rhombohedral ScBO3 (R-3c, #167), Si_B center by ML-HSE06 (remark: further charges may be stable) -> E(+/0) - E_VBM 4.96 eV
rhombohedral CaSr3(CO3)4 (R32, #155), Sr_i center by ML-HSE06 (remark: further charges may be stable) -> E(+/0) - E_VBM 4.89 eV
Sc2Si2O7 (C2/m), H on Si's site by ML-HSE06 (remark: further charges may be stable) -> E(+/0) - E_VBM 2.87 eV
tetragonal BaCa2S3 (P41212, #92), S_i center by ML-DD-RSH-CAM (remark: further charges may be stable) -> E(+/0) - E_VBM 0.69 eV
orthorhombic DyBi2O4Br (Pmm2, #25), Br_O center by ML-r2SCAN with HSE06 band edges (remark: further charges may be stable; 4f levels left out) -> E(+/0) - E_VBM 2.54 eV
NaP (P212121), C on P's site by ML-HSE06 (remark: further charges may be stable) -> E(+/0) - E_VBM 0.40 eV
rhombohedral RbDySe2 (R-3m, #166), Rb_i center by ML-HSE06 (remark: further charges may be stable; 4f levels left out) -> E(+/0) - E_VBM 2.71 eV
tetragonal Hg4SrSe5 (I-4, #82), Sr_i center by ML-HSE06 (remark: further charges may be stable) -> E(+/0) - E_VBM 0.57 eV
cubic Zn4Ta6N12S (I-43m, #217), N_i center by ML-HSE06 (remark: further charges may be stable) -> E(+/0) - E_VBM 1.24 eV
tetragonal LiNaTe (P4/nmm, #129), V_Te center by ML-r2SCAN+rVV10 with HSE06 band edges (remark: further charges may be stable) -> E(+/0) - E_VBM 1.92 eV
CdYCuTeSe2 (Cmcm), Zr on Y's site by ML-HSE06 (remark: further charges may be stable) -> E(+/0) - E_VBM 0.94 eV
rhombohedral GaF3 (R-3c, #167), Ga_i center by ML-r2SCAN with HSE06 band edges (remark: further charges may be stable) -> E(+/0) - E_VBM 7.25 eV
monoclinic WO3 (P21/m, #11), Cl_O center by ML-r2SCAN+rVV10 with HSE06 band edges (remark: further charges may be stable) -> E(+/0) - E_VBM 2.75 eV
cubic Na6CdBr8 (Fm-3m, #225), Cd_Na center by ML-r2SCAN with HSE06 band edges (remark: further charges may be stable) -> E(+/0) - E_VBM 3.69 eV
hexagonal SiC (P63mc, #186), N_Si center by ML-DD-RSH-CAM (remark: further charges may be stable) -> E(+/0) - E_VBM 1.60 eV